Pd5Au4Ni [Cmmm], (0 1 0) face
functional: ML-PBEsol
E_vac − E_F: 5.41 eV